Within ML-r2SCAN meta-GGA, cobalt-phosphorus metallic glass (89 at.% Co and 11 at.% P) (remark: a learned potential made the glass; the modulus is about 15% above a fully relaxed glass's) is found to have an E of 158 GPa.

Within ML-r2SCAN+rVV10, a-Sc-Ba-Si-O (cation ratio Sc:Ba:Si = 68:21:11) (remark: a learned potential made the glass) is found to have an E of 91 GPa.

iron-hafnium-zirconium-boron metallic glass (52 at.% Fe, 17 at.% Hf, 10 at.% Zr and 21 at.% B) was studied in ML-r2SCAN meta-GGA (remark: a learned potential made the glass; the modulus is about 15% above a fully relaxed glass's), where its E equals 138 GPa.

Within ML-r2SCAN+rVV10, amorphous gallium-antimony-selenium (44 at.% Ga, 36 at.% Sb and 20 at.% Se) (remark: a learned potential made the glass) is found to have an E of 49.3 GPa.

Within ML-r2SCAN+rVV10, amorphous Co49Hf24Ca22Zr5 oxide (remark: a learned potential made the glass) is found to have an E of 103 GPa.

amorphous arsenic-antimony-tellurium-sulfur (37 at.% As, 16 at.% Sb, 33 at.% Te and 14 at.% S) was studied in ML-r2SCAN+rVV10 (remark: a learned potential made the glass), where its E equals 20.8 GPa.

a-Zn-B-O (cation ratio Zn:B = 62:38) was studied in ML-r2SCAN+rVV10 (remark: a learned potential made the glass), where its E equals 76 GPa.

Within ML-r2SCAN+rVV10, amorphous Sb35Ga13Se22Si30 (remark: a learned potential made the glass) is found to have an E of 44.9 GPa.